LaCl3 (2L)
functional: ML-r²SCAN+rVV10
remark: this method failed a lab check
work of separation: 0.312 J/m²

ThS3 (2L)
functional: ML-r²SCAN+rVV10
remark: this method failed a lab check
work of separation: 0.279 J/m²

bilayer MnAs2Se4
functional: ML-r²SCAN+rVV10
remark: this method failed a lab check
work of separation: 0.307 J/m²

bilayer CoPtTe4
functional: ML-r²SCAN+rVV10
remark: this method failed a lab check
work of separation: 0.720 J/m²

NbO2I (2L)
functional: ML-r²SCAN+rVV10
remark: this method failed a lab check
work of separation: 0.267 J/m²

CdAlCl4 (2L)
functional: ML-r²SCAN+rVV10
remark: this method failed a lab check
work of separation: 0.165 J/m²

HoS3 (2L)
functional: ML-r²SCAN+rVV10
remark: this method failed a lab check
work of separation: 0.353 J/m²

bilayer LiTa2S4
functional: ML-r²SCAN+rVV10
remark: this method failed a lab check
work of separation: 0.395 J/m²

CrS2F2 (2L)
functional: ML-r²SCAN+rVV10
remark: this method failed a lab check
work of separation: 0.279 J/m²

FeTe (2L)
functional: ML-r²SCAN+rVV10
remark: this method failed a lab check
work of separation: 0.324 J/m²

Sb2S2O (2L)
functional: ML-r²SCAN+rVV10
remark: this method failed a lab check
work of separation: 0.352 J/m²

Bi2Te2S (2L)
functional: ML-r²SCAN+rVV10
remark: this method failed a lab check
work of separation: 0.289 J/m²

VOF3 (2L)
functional: ML-r²SCAN+rVV10
remark: this method failed a lab check
work of separation: 0.230 J/m²

NiTiS6 (2L)
functional: ML-r²SCAN+rVV10
remark: this method failed a lab check
work of separation: 0.336 J/m²

bilayer LaBr2
functional: ML-r²SCAN+rVV10
remark: this method failed a lab check
work of separation: 0.201 J/m²

Bi2Se3 (2L)
functional: ML-r²SCAN+rVV10
remark: this method failed a lab check
work of separation: 0.287 J/m²